A fitted model's guesses for materials that may not exist (not first-principles results):

non-crystalline Ti0.42Se0.37As0.21 by ML-r²SCAN+rVV10 (remark: a learned potential made the glass) → formation energy relative to the pure elements -0.87 eV atom⁻¹
Sc2Se2Te in Immm, selenium-site silicon, in the growth that favours it most by ML-r²SCAN+rVV10 with HSE06 band edges (remark: further charges may be stable) → defect formation energy with EF halfway between the VBM and CBM 2.62 eV
B2BaO7Y2 in Aem2 by ML-r²SCAN → electronic dielectric permittivity εel (r2SCAN meta-GGA) 3.30
Y2S3 in Fddd by ML-r²SCAN+rVV10 (remark: without LO-TO splitting) → top zone-centre optical mode 329 cm⁻¹
Ca2(O2)Br2 in C2/m by ML-HSE06 → electronic part of the relative permittivity (εel) 2.99
NdRh6Sb4 in P-6m2, (10-12) surface by ML-r²SCAN+rVV10 → work function Φ 4.23 eV
GaSb/ZnS0.625Te0.375 heterojunction, coherently strained to (001)-oriented InP by ML-HSE06 + spin-orbit coupling (remark: this method failed a lab check) → ΔEv (GaSb relative to ZnS0.625Te0.375) 1.24 eV
monolayer TiS3 on Al(110) by ML-r²SCAN+rVV10 with HSE06 band edges (remark: this method failed a lab check) → electron Schottky barrier 0.12 eV
BaTiO3/SrHfO3 heterojunction, coherently strained to (001)-oriented Y0.5Bi0.5ScO3 by an ML model of a dielectric-dependent hybrid + spin-orbit coupling (remark: this method failed a lab check) → ΔEv (BaTiO3 relative to SrHfO3) 0.86 eV
B2HgTm2(201) surface in P4/mbm by an ML model of the study of adsorption in HSE06+D4 (starting from r²SCAN's structures) → adsorption energy of hydrogen from HSE06 with the D4 dispersion correction -1.16 eV
amorphous Fe77B12W7Co4 by ML-r²SCAN (remark: a learned potential made the glass; the modulus is about 15% above a fully relaxed glass's) → E-modulus 164 GPa
GeO7Ra3Ti in I4mm by ML-DD-r²SCANH with spin-orbit coupling → estimated bandgap energy 4.13 eV
Ca2O5Zn3(001) surface in Immm by ML-r²SCAN+U → ionisation energy 4.50 eV
SrSnO3/Ba0.5Sr0.5HfO3 heterojunction, coherently strained to (001)-oriented SrZr0.5Hf0.5O3 by an ML model of a dielectric-dependent hybrid + spin-orbit coupling (remark: this method failed a lab check) → ΔEv (SrSnO3 relative to Ba0.5Sr0.5HfO3) -0.12 eV
CuSiZn2 in Pmmn by ML-r²SCAN → formation enthalpy 0.04 eV atom⁻¹
amorphous Sb66Sc27Mg7 oxynitride with 17% N by ML-HSE06 (remark: a learned potential made the glass) → estimated gap with tail states 3.12 eV